Rough figures, taken from calculations and perturbed at random.

For the peak energy of the highest guest-atom jump of vacancy-assisted diffusion of substitutional indium on aluminum sites in zinc blende AlAs (-3 charge state), approximate r2SCAN meta-GGA yields about 1.66 eV.
According to approximate r2SCAN meta-GGA, the peak energy of the highest guest-atom jump for Zn migration by the vacancy mechanism in MgO (Fm-3m, rock-salt, on Mg's site, paired with a vacancy of Mg, charge -2) (remark: 1 of the search's elastic bands or relaxations gave no result, which could hide a lower path) equals 1.5 eV.
For a system consisting of vacancy-assisted diffusion of substitutional titanium on hafnium sites in polar orthorhombic HfO2 (-4 charge state), the approximate HSE06 hybrid DFT peak energy of the highest guest-atom jump is 2.45 eV.
Approximate r2SCAN meta-GGA puts the peak energy of the highest guest-atom jump for vacancy-assisted diffusion of substitutional fluorine on oxygen sites in rutile SnO2 (+3 charge state) (remark: The guest and the vacancy have formal charges of one sign, so they may repel, and be kept together only by the definition) at 0.37 eV.
Property: peak energy of the highest guest-atom jump; system: vacancy-assisted diffusion of substitutional vanadium on aluminum sites in fcc Al; approximate r2SCAN meta-GGA value: 2.2 eV.
For vacancy-assisted diffusion of substitutional germanium on yttrium sites in bixbyite Y2O3 (-2 charge state), the approximate r2SCAN meta-GGA peak energy of the highest guest-atom jump is 2.0 eV.
